Neither calculated nor measured, every value below is a machine-learned model's estimate of what the named method would find. Some random noise has been added.

ML-HSE06 predicts the binding energy (neutral defects, isolated defects minus complex) for a F interstitial complexed with a Se atom occupying a Si lattice site in zincblende Si<sub>0.5</sub>Ge<sub>0.5</sub> (ordered alloy) to be 1.1 eV.
Turning to the Bi–Si complex (BiO–SiZn) in InGaZnO4 (P2/m, monoclinic, ordered alloy), the ML-HSE06 binding energy E_b (energy cost of separating the pair) for neutral pair from neutral constituents amounts to 0.75 eV.
Going by ML-HSE06, the binding energy (positive if they attract) (between neutral defects) for the V_Zr–Cl_O pair in zirconium silicate (ZrSiO₄) (I4₁/amd) should be 6.8 eV.
Entry for magnesium-site tin paired with scandium at an interstitial site in B1 MgO: ML-HSE06 binding energy for neutral pair from neutral constituents (energy released on pairing) = 2.9 eV.
Turning to Cu at an interstitial site at the plane of contact between Ni3Ge (Cu3Au type) and Si (001) (remark: an idealized interface), the ML-r²SCAN segregation energy amounts to -1.19 eV.
With ML-r²SCAN, the interfacial segregation energy (energy at the preferred interface site, taking the semiconductor interior as zero) for the Co_i defect at an interface site in the YGe (CrB type)/Si (110) stack (remark: an idealized interface) is about -3.0 eV.
The binding energy (positive if they attract) (between neutral defects) that ML-HSE06 assigns to Ni on B's site next to interstitial F in BN (F-43m) is about 2.3 eV.
The binding energy (positive if they attract) (between neutral defects) obtained with ML-HSE06 for vanadium on In's site next to interstitial Sc in CuAu-I ordered InGaAs2 (P-4m2, an ordered alloy) is about 0.6 eV.
Within the ML-r²SCAN+rVV10 approximation, the separation energy per unit area (after relaxation, impurity kept on the side that minimizes the energy) for SrO (001) covered first with F at 7.6 atoms per nm² and then with Ni (001) (remark: this method failed a lab check: a work of adhesion's change between two substrates) takes the value about 1.29 J m-2.
The ML-HSE06 value of the binding energy of the complex (neutral pair from neutral constituents, positive if bound) for a defect pair of cadmium on a lattice site and selenium on a lattice site in α-germanium is about 2.4 eV.
